# Estimates from a network trained on simulations for known or invented materials (not first-principles results)

At the ML-r2SCAN with HSE06 band edges level, YZn on CdZnTe2(001) (remark: this method failed a lab check) shows an n-type Schottky barrier height of 0.35 eV.
At the ML-r2SCAN with HSE06 band edges level, a TaPt₃/Si(111) Schottky junction, with segregated Ga (remark: this method failed a lab check) shows an n-type Schottky barrier height of 0.72 eV.
At the ML-r2SCAN with HSE06 band edges level, a CrB/AlP(110) Schottky junction (remark: this method failed a lab check) shows an n-type Schottky barrier height of 0.59 eV.
According to ML-r2SCAN with HSE06 band edges, a ScIn₃/Ge(110) Schottky junction (remark: this method failed a lab check) has an n-type Schottky barrier height of 0.45 eV.
According to ML-r2SCAN with HSE06 band edges, a Be₄B/ZnO(101̄0) Schottky junction (remark: this method failed a lab check) has an n-type Schottky barrier height of -0.38 eV.
At the ML-r2SCAN with HSE06 band edges level, a CoAl/c-BN(001) Schottky junction (remark: this method failed a lab check) shows an n-type Schottky barrier height of 2.90 eV.
At the ML-r2SCAN with HSE06 band edges level, a Pd₃Pb/Si(111) Schottky junction, with segregated Er (remark: this method failed a lab check; 4f levels left out) shows an n-type Schottky barrier height of 0.49 eV.
At the ML-r2SCAN with HSE06 band edges level, an YNi₃/AlGaAs₂(001) Schottky junction (remark: this method failed a lab check) shows an n-type Schottky barrier height of 0.55 eV.
According to ML-r2SCAN with HSE06 band edges, a ZrRu₂/AlGaN₂(0001̄) Schottky junction (remark: this method failed a lab check) has an n-type Schottky barrier height of 1.26 eV.
According to ML-r2SCAN with HSE06 band edges, Hf on diamond(001) (remark: this method failed a lab check) has an n-type Schottky barrier height of 3.83 eV.
At the ML-r2SCAN with HSE06 band edges level, a Zr₂Rh/CdZnTe₂(001) Schottky junction (remark: this method failed a lab check) shows an n-type Schottky barrier height of 0.62 eV.
At the ML-r2SCAN with HSE06 band edges level, a Nb₃Sn/GaN(0001) Schottky junction (remark: this method failed a lab check) shows an n-type Schottky barrier height of 0.68 eV.
According to ML-r2SCAN with HSE06 band edges, a LaCu₂/Si(111) Schottky junction (remark: this method failed a lab check) has an n-type Schottky barrier height of 0.36 eV.
According to ML-r2SCAN with HSE06 band edges, a MoIr₃/GaP(110) Schottky junction (remark: this method failed a lab check) has an n-type Schottky barrier height of 1.09 eV.
At the ML-r2SCAN with HSE06 band edges level, a La₃In/AlAs(001) Schottky junction (remark: this method failed a lab check) shows an n-type Schottky barrier height of 0.33 eV.
At the ML-r2SCAN with HSE06 band edges level, Ni2In on GaN(0001) (remark: this method failed a lab check) shows an n-type Schottky barrier height of 0.83 eV.
At the ML-r2SCAN with HSE06 band edges level, a TaC/ZnO(101̄0) Schottky junction (remark: this method failed a lab check) shows an n-type Schottky barrier height of -0.22 eV.
At the ML-r2SCAN with HSE06 band edges level, ScCu on BP(001) (remark: this method failed a lab check) shows an n-type Schottky barrier height of 0.71 eV.
At the ML-r2SCAN with HSE06 band edges level, a TiSb/c-BN(001) Schottky junction (remark: this method failed a lab check) shows an n-type Schottky barrier height of 2.97 eV.
According to ML-r2SCAN with HSE06 band edges, a HfOs/Si(111) Schottky junction, with segregated In (remark: this method failed a lab check) has an n-type Schottky barrier height of 0.43 eV.
According to ML-r2SCAN with HSE06 band edges, an YB₁₂/4H-SiC(0001) Schottky junction (remark: this method failed a lab check) has an n-type Schottky barrier height of 1.19 eV.
According to ML-r2SCAN with HSE06 band edges, a Hf₅Sn₃/Ga₂AsSb(001) Schottky junction (remark: this method failed a lab check) has an n-type Schottky barrier height of 0.12 eV.
According to ML-r2SCAN with HSE06 band edges, Ru2Si on AlN(000-1) (remark: this method failed a lab check) has an n-type Schottky barrier height of 2.51 eV.
According to ML-r2SCAN with HSE06 band edges, a MgCu₂/AlGaAs₂(110) Schottky junction (remark: this method failed a lab check) has an n-type Schottky barrier height of 0.86 eV.